Estimates, from a fitted model

# ML-estimated band gap [electron-volts]; ML-estimated thermal conductivity [W/m·K]; ML-estimated linear thermal expansion coefficient [10⁻⁶/K]; ML-estimated formation enthalpy [eV/atom]
K1.98Na0.02ZnS2: 3.86 1.6 24.8 -1.30
TlAg3TiS4: 1.82 0.35 14.2 -0.58
Ba1.25Sr3.75Ga4O10: 4.40 2.0 10.6 -2.74
K5Zn4Sn5AsH4S17: 2.42 0.69 20.3 -0.77
InAl3N4 (P63mc): 3.95 21 4.3 -1.21
TlAsSnSe4 (Pnnm): 1.20 0.49 17.3 -0.33
CsHoW2O8: 4.11 2.3 10.0 -2.71
Ge3B4O12 (I-43d): 5.82 9 8.4 -2.30
P4S9.85Rh0.15: 2.47 2.8 18.8 -0.26
Rb3Cd2F7: 6.54 1.9 16.8 -2.70
NaSn2I5: 2.21 0.37 32.7 -0.71
BaLa2Te4 (I-42d): 1.38 0.8 15.0 -1.86
K3Nb2As0.7Sb0.3Se11: 1.49 0.69 26.7 -0.78
SrMgZr0.05Sn0.95Se4: 1.95 0.8 13.1 -1.26
KCr5O8: 2.53 5.3 9.1 -2.33
Sr3Al3P5: 1.93 3.4 10.1 -1.10